Surrogate-model predictions

When R3c BiAlO3(11-20) on Pnma SrTa2O6(100) is calculated with ML-predicted r²SCAN+rVV10, the interface separation energy is 2.51 J/m^2.
When Ru(0001) on RhSi(001) (FeSi structure) is calculated with ML-predicted r²SCAN+rVV10 (remark: this method has passed no lab check, and failed one on pairs that react), the work of interfacial separation per unit area is 4.17 J/m^2.
When a pyrite-type PdSb₂(111)/B2 TbMg(111) junction is calculated with ML-predicted r²SCAN+rVV10, the interface separation energy is 2.92 J/m^2.
We ran ML-predicted r²SCAN+rVV10 on Pm-3n Nb3Pt(111) on Pmn21 Cu3PSe4(010) (remark: this method failed a lab check: work of separation) and found that its interface separation energy is 3.66 J/m^2.
When an orthorhombic NiGe(001)/L21 Co₂FeAl(111) junction is calculated with ML-predicted r²SCAN+rVV10, the interface separation energy is 3.78 J/m^2.
When a cubic BaMoO₃(100)/cubic GaSb(100) junction is calculated with ML-predicted r²SCAN+rVV10 (remark: this method failed a lab check: work of separation), the interface separation energy is 0.95 J/m^2.
When a hexagonal TaB₂(10-12)/cubic Ca(100) junction is calculated with ML-predicted r²SCAN+rVV10, the interface separation energy is 2.44 J/m^2.
We ran ML-predicted r²SCAN+rVV10 on I4/mmm TiH2(112) on P-6m2 WN(10-10) and found that its interface separation energy is 2.63 J/m^2.